compound  space group  method  electron band mass [m0]
CuCl₃  #166  ML-r2SCAN+rVV10  1.17
Na8LiAu3F28  P212121  ML-r2SCAN  30
Ho₉NaSi₆O₂₆  #143  ML-r2SCAN  0.54
HgZrF6  P-1  ML-r2SCAN  0.80
GaZn₂LiS₄  #82  ML-r2SCAN+rVV10  0.263
C₁₄H₁₂CdN₄OS₂  #15  ML-r2SCAN+rVV10  5.3
Co₃Cs₄F₁₀  #2  ML-r2SCAN+U  41
C₁₈H₃₆N₈O₈S₂  #2  ML-r2SCAN+rVV10  8.3
Ca3TeO4I2  Amm2  ML-r2SCAN  0.98
As4TeSe5  Cm  ML-r2SCAN+rVV10  0.243
C14H10CdO6  P2/c  ML-r2SCAN+rVV10  5.4
Bi₇Mg₂₁SrNaSb₈  #9  ML-r2SCAN+rVV10  0.258
CrSc₃I₈Br₃Cl  #12  ML-r2SCAN+rVV10  5.0
BeCd₂HgTe₄  #143  ML-r2SCAN+rVV10  0.117
Ag₃GeP₇  #1  ML-r2SCAN  0.34
K2CeNpTe4  P2/m  ML-r2SCAN+rVV10  13.8